compound, symmetry, system, method, r2SCAN E_ad(OH) [eV]
CuBe2, Fd-3m, (111) surface, ML-r2SCAN, -1.9